# Learned estimates of DFT results for real and hypothetical materials

When Rb8LiTh4Ag7Se16 [C2/m, No. 12] is calculated with ML-r²SCAN+rVV10, the mean electron mass is 0.86 m_e.
We ran ML-HSE06 with spin-orbit coupling where it matters, over all directions on Cs6Fe2O5 [Cm, No. 8] and found that its mean electron mass is 0.61 m_e.